ML estimates for known or invented materials.

With ML-r2SCAN+U, we obtain for cubic Ta₂USbO₆ (Fm-3m) a magnetic moment of 0.122 Bohr magnetons per atom.